Surrogate-model predictions

formula & theory & ideal work of separation [J/m^2] \\
\hline
Fm-3m Rh(100) on Im-3m Li(111) & ML-predicted r²SCAN+rVV10 & 3.4 \\
film of KN$_{3}$(112) on MgGeAs$_{2}$(110) & ML-predicted r²SCAN+rVV10 & 0.45 \\